| formula | space group | functional | estimated band gap [eV] |
|---|---|---|---|
| silver gold antimonide (Ag2AuSb) | Fm-3m | ML-DFT-HSE06 | 0.00 |
| As2Cd2GeMgSb | P4/nmm | ML-HSE06 with spin-orbit coupling | 0.00 |